# Estimates from a network trained on simulations for materials that may not exist

Task: estimate the ML-r2SCAN meta-GGA result for Ca3C3Se (Cmmm).
Answer: electron effective mass 0.66 electron masses

Task: estimate the ML-r2SCAN meta-GGA result for BiCuTeCl2 (P1).
Answer: electron effective mass 0.48 electron masses